Rough figures, taken from calculations and perturbed at random.

Property: conduction band offset (second layer relative to the first layer); system: Hg0.625Mg0.375Se0.125Te0.875/Cd0.4375Mg0.5625Te on CdTe(001); approximate HSE06 with spin–orbit coupling value: 0.96 eV.
The approximate r²SCAN prediction for the metastable ε(0/-) − Ev of C on Si's site next to P on Si's site in alpha-quartz SiO2 (P3221) (remark: the host may rearrange around C_Si–P_Si(-1)) is 4.7 eV.
Turning to a C dopant on an Al site next to a N dopant on an O site (C_Al–N_O) in alpha-aluminum oxide (R-3c) (remark: C_Al–N_O(-4) has rearranged away from the named sites; C_Al–N_O(-4) may not be converged; the host may rearrange around C_Al–N_O(-4)), the approximate PBE0 ε(3-/4-) − Ev amounts to 7.87 eV.
What does approximate r2SCAN (VASP, relaxed, k points: 4, spin orbit: False) give for the ΔΦBn of the Sb impurity occupying Si site 1 in atomic plane 1 of an amorphous Ti0.62(Si,Ge)0.38 contact to Si0.5Ge0.5 (sample 3, neighbouring atoms: 3 Ti, 2 Ge and 1 Si)? -0.1 eV.
Here the work per unit area to separate the interface into two free surfaces for tetragonal CdZnTe2(100) [zincblende (110)]/rhombohedral Sb2Te3(0001) is given by approximate r2SCAN+rVV10 as 0.2 J/m2.
Entry for CdZnTe2(110) contacted by VRh (remark: this method failed its lab check): approximate r2SCAN with HSE06 band edges φBn = 0.75 eV.
At the approximate HSE06 (VASP, unrelaxed) level, the ΔΦBn for P for Ge in the film (site 6, with 5 Ti, 1 Ge and 1 Si as neighbours) at a contact of amorphous Ti0.50(Si,Ge)0.50 on Si0.5Ge0.5, wide sample 4 is 0.03 eV.
Note that the approximate r²SCAN interfacial segregation energy (Si bulk reference) for F in an interfacial interstitial site of the Ge-on-Si(001) heterostructure (1.69×10¹⁴ per cm²) is about -0.2 eV.
For In substituting for Ge in plane 1 at the interface of amorphous Ti0.62(Si,Ge)0.38 on Si0.5Ge0.5 (site 3, with 3 Ti, 1 Ge and 2 Si neighbors, sample 3), approximate HSE06 (VASP, unrelaxed) gives the ΔΦBn as about 0.07 eV.
Approximate r2SCAN+rVV10 with HSE06 band edges | cubic InP(110) grown on orthorhombic GdAlO3(100) (remark: 4f levels left out) | conduction band offset (film relative to the substrate) | -2.4 eV
For an Al dopant on a Ge site next to a F dopant on an O site (Al_Ge–F_O) in α-quartz germania, approximate HSE gives the pairing energy for neutral pair from neutral constituents (positive if bound) as 4.71 eV.
Property: valence band offset (film relative to the substrate); system: rhombohedral Ba2NF(0001) grown on cubic CaF2(111); approximate r2SCAN+rVV10 with HSE06 band edges value: about 6.96 eV.
The approximate HSE value of the pairing energy for neutral pair from neutral constituents (positive if bound) for a Zn dopant on an In site next to a missing P atom (Zn_In–V_P) in indium(III) phosphide is 1.68 eV.
The approximate HSE data give the pairing energy for neutral pair from neutral constituents (positive if bound) for a C dopant on an O site next to a Mg dopant on a Zr site (C_O–Mg_Zr) in monoclinic zirconium dioxide (P21/c) as 4.97 eV.
